{"compound": "Y5BiP4", "space_group": "R-3m", "method": "ML-r2SCAN", "ωp [eV]": 2.69}
{"compound": "IrNb5", "space_group": "C2/m", "method": "ML-r2SCAN", "shear modulus G [GPa]": 79}
{"compound": "HfMo2 in contact with GaN(10-10)", "method": "ML-r2SCAN with HSE06 band edges", "remark": "this method failed a lab check", "Schottky barrier to the conduction band [eV]": 0.74}
{"compound": "melt-quenched amorphous zirconium hafnium aluminum oxide (Hf/(Zr+Hf+Al) = 0.29, Al/(Zr+Hf+Al) = 0.11)", "method": "ML-r2SCAN", "remark": "a learned potential made the glass", "zero-frequency dielectric constant": 21.0}
{"compound": "HgZn2Se3", "space_group": "Cc", "system": "Ti on Zn's site", "method": "ML-r2SCAN+rVV10 with HSE06 band edges", "remark": "further charges may be stable", "charge-state transition level (0/-) referenced to the VBM [eV]": 1.80}
{"compound": "amorphous B0.7Dy0.3O1.5 gate dielectric on SiGe", "method": "ML-r2SCAN with hybrid band edges", "remark": "a learned potential made the glass; this method failed a lab check; 4f levels left out", "conduction band discontinuity (B0.7Dy0.3O1.5 relative to SiGe) [eV]": 3.14}
{"compound": "HgP2F12", "space_group": "P-1", "method": "ML-r2SCAN+rVV10", "effective mass of electrons [m0]": 1.06}
{"compound": "Rh impurity in Ni at T = 650 K", "method": "ML-r2SCAN", "ΔG_seg (bulk → GB) [eV]": -0.25}
{"compound": "ZnNiMg2", "space_group": "Imm2", "method": "ML-r2SCAN", "intrinsic resistivity at 300 K [μΩ cm]": 9.1}
{"compound": "C(110) [Fd-3m] on top of CaO(100) [Fm-3m]", "method": "ML-r2SCAN+rVV10", "remark": "this method failed a lab check", "work of interfacial separation [J/m²]": 0.58}
{"compound": "VZn3 in contact with AlP(001)", "method": "ML-r2SCAN", "interface energy E_int [J/m²]": 0.96}
{"compound": "ZnCa2BaF8", "space_group": "P-1", "system": "Mn substitutional on Ba", "method": "ML-r2SCAN with HSE06 band edges", "remark": "further charges may be stable", "charge-state transition level (+/0) referenced to the VBM [eV]": 2.79}
{"compound": "In2PdRhSr", "space_group": "P4/nmm", "method": "ML-r2SCAN", "shear modulus G [GPa]": 20.5}
{"compound": "SnPd2Mg", "space_group": "Fm-3m", "system": "(Sn_Mg + Mg_Sn) defect complex, charge: 0", "method": "ML-r2SCAN", "close anti-site pair energy [eV]": 0.87}
{"compound": "melt-quenched amorphous S-Se-Ge (39 at.% Se and 19 at.% Ge, balance S)", "method": "ML-r2SCAN+D3", "remark": "a learned potential made the glass", "energy of formation per atom [eV/atom]": -0.10}
{"compound": "ZnMg2Ge2O7", "space_group": "P-42_1m", "system": "(110) facet", "method": "ML-r2SCAN", "valence band maximum below the vacuum level [eV]": 6.89}
{"compound": "SrTi4P6O24", "space_group": "R-3", "system": "Cl substitutional on O", "method": "ML-r2SCAN with HSE06 band edges", "remark": "further charges may be stable", "charge-state transition level (+/0) referenced to the VBM [eV]": 3.71}
{"compound": "InGaAs (31.25% In)/In0.5Ga0.5As0.125P0.875 heterojunction, strained to GaAs (001)", "method": "ML-HSE06 + SOC", "remark": "this method failed a lab check", "band offset VBM(In0.3125Ga0.6875As) − VBM(In0.5Ga0.5As0.125P0.875) [eV]": 0.51}
{"compound": "VZnBiCaO6", "space_group": "P2_1/m", "system": "(20-1) facet", "method": "ML-r2SCAN", "valence band maximum below the vacuum level [eV]": 6.08}
{"compound": "Re2InAl2", "space_group": "I4/mmm", "system": "(110) surface", "method": "ML-PBEsol", "E_surf [J/m²]": 1.73}
{"compound": "AlBeGeN3", "space_group": "Cmc2_1", "method": "ML-r2SCAN", "effective mass of electrons [m0]": 0.35}
{"compound": "CaS", "space_group": "P6_3/mmc", "system": "(11-28) facet", "method": "ML-r2SCAN+rVV10", "E_surf [J/m²]": 0.92}
{"compound": "Rh6HfSc5", "space_group": "Cmmm", "method": "ML-r2SCAN", "shear modulus G [GPa]": 47.3}
{"compound": "amorphous Si70Mo30 at 2.115 g/cm³", "method": "ML-r2SCAN+rVV10", "remark": "a learned potential made the glass", "ΔE_form [eV/atom]": 0.15}